Values estimated by a neural network (not first-principles results).

According to ML-r²SCAN+rVV10 with HSE06 band edges, hexagonal TaSi2 (10-10)/tetragonal SnO2 (101), coincidence cell 2 (remark: this method failed a lab check) has an electron injection barrier of -0.22 eV.

According to ML-r²SCAN+rVV10, the (10-14) surface of Rb2K2ZnBi2 (R-3m) has an ionization energy of 2.67 eV.

According to ML-r2SCAN, rhombohedral ZrH2Se (R-3m) has an E_f of -0.89 eV per atom.

According to ML-r²SCAN on a learned potential's paths, Zr interstitial migration in rhombohedral ZrCuC (R3) (path: the easiest) has a diffusion barrier of 1.28 eV.